ML estimates for known or invented materials (not calculations)

## YMgAu₂Zn₂ (P-3m1)
ML-r2SCAN results
incompressibility: 89 GPa

## Ca₂YbTaAl₂O₉ (R-3m)
ML-r2SCAN results
effective mass of holes: 4.7 m_0

## CrNbO₄ (chromium orthoniobate) (I4₁md), (110) facet, from the bulk band edges
ML-HSE06 results
ionization energy: 8.06 eV

## Zn0.25Cd0.75S0.5Te0.5/In0.0625Al0.4375Ga0.5Sb on InAs(001)
ML-HSE06 + SOC results
remark: this method failed a lab check
conduction band offset (In₀.₀₆₂₅Al₀.₄₃₇₅Ga₀.₅Sb relative to Zn₀.₂₅Cd₀.₇₅S₀.₅Te₀.₅): 0.71 eV

## Pm-3m Ba₃SnO(110) on top of Pm-3m LaAlO₃(110)
ML-r2SCAN+rVV10 results
remark: this method failed a lab check
work of separation W_sep: 0.69 J/m2

## Ba9Al2Hf6O23F2 (I4/mmm)
ML-r2SCAN results
rigidity modulus: 81 GPa

## YC₃N₅ (Cm)
ML-HSE06 results
predicted E_g: 3.16 eV

## amorphous ZnO on InP
ML-r2SCAN with hybrid band edges results
remark: a learned potential made the glass; this method failed a lab check
conduction band offset (ZnO relative to InP): 0.08 eV

## KAuSe (Cmcm)
ML-r2SCAN and r2SCAN+rVV10 results
ion-clamped dielectric constant: 4.80

## La₃Al₄(110) surface (Cmcm)
an ML model of the study of adsorption in HSE06+D4 (starting from r2SCAN's structures) results
E_ads(C) from HSE06+D4: 1.73 eV

## Ba₄As₂ICl (P2/m)
ML-HSE06 results
predicted E_g: 1.66 eV

## CrNi₁₄Ga (P4/mmm)
ML-r2SCAN results
rigidity modulus: 96 GPa